Throughout this document, values are a machine-learned model's estimates of what the named functional would produce, not calculations or measurements. Some random noise has been added.

With exchange and correlation described by ML-HSE06, the defect-pair binding energy for wurtzite GaN with the Bi-on-N substitution sitting right next to Te at a site normally held by N (remark: all defects neutral) is 0.6 eV.
[ML-r2SCAN] The relaxed separation work for the interface between Ta(110) and rhombohedral trifluoride-type AlF3(01-12) containing B at 0.58 monolayer coverage (remark: not checked against measurements) is 0.42 J/m².
For the association energy (energy released on pairing, with all species neutral) for a pair of adjacent defects in Ge comprising the Sr_Ge substitutional defect and Ta at an interstitial site, the ML-HSE06 value is 1.8 eV.
The short answer is that the ML-r2SCAN+rVV10 relaxed interfacial work of separation for the In(101)-on-Al-ended 211 MAX-type V2AlC(0001) interface carrying 4.6e14 atoms/cm² of F (remark: this method has passed no lab check, and failed one on pairs that react) is 1.3 J/m².
We consider a single Fe interstitial in the interfacial region of alpha-FeSi2 (tetragonal)/Si(001) (remark: an idealized interface), for which the ML-r2SCAN best-site segregation energy is -2.94 eV.
ML-r2SCAN | As occupying one Ge site at the interface between Zr2Si (relaxed from COD 2310931) and Ge(001) (remark: an idealized interface) | best-site segregation energy (interface minus semiconductor interior) | -1.3 eV
Within the ML-HSE06 approximation, the binding energy (neutral pair relative to its separate neutral parts, positive if bound) for a defect pair in Cu2O (Pn-3m) with Mn substituting for Cu next to Ta at an interstitial site takes the value about 1.39 eV.
Property: work of separation (relaxed, with the impurity staying on whichever surface gives the lower energy); system: an overlayer of Au(111) on VB(101) (CrB structure) with S at a dose of 1.2e15 cm^-2 at the buried interface (remark: this method has passed no lab check, and failed one on pairs that react); ML-r2SCAN+rVV10 value: 0.4 J/m2.
If ML-HSE06 is used for substitutional Mn on the Mo site and the Zn-on-Mo substitution on neighbouring sites in MoS2 (P63/mmc) (remark: all defects neutral), the resulting defect-defect binding energy is 1.0 eV.
We consider W(110) on Ti-ended Ti5Si3(0001) (Mn5Si3 structure) with 10.5 S atoms per square nanometre between them (remark: not checked against measurements), for which the ML-r2SCAN impurity-modified work of separation is 1.7 J/m2.
If you need the dopant segregation energy for an interstitial Cr atom placed at the Sb-on-Si(001) interface (remark: an idealized interface), ML-r2SCAN gives -0.59 eV.
With ML-HSE06, the interstitial trapping energy for a vacancy with three As on neighbouring lattice sites in silicon after capturing the Mo interstitial (remark: all defects neutral) is 2.5 eV.
Density functional theory with ML-r2SCAN puts the segregation energy per dopant atom for Sc3Si5 on SiGe(001) with Sn occupying one Si site at the interface (remark: an idealized interface) at -0.3 eV.
Within ML-HSE06, the defect binding energy (pair and separate parts all uncharged, positive means bound) for the 1NN complex of the Y-on-B substitution with a single N atom replacing As in BAs (F-43m) comes to 3.3 eV.
The pair binding energy (energy of the isolated neutral defects minus that of the neutral pair) obtained with ML-HSE06 for rutile TiO2 containing the Ti interstitial and a single As atom replacing O as nearest neighbours is about 0.77 eV.
Entry for a single Sc interstitial in the interfacial region of LaC2/Si(001) (remark: an idealized interface): ML-r2SCAN segregation energy (negative when the best interface site is more stable than a site inside the semiconductor) = -1.12 eV.
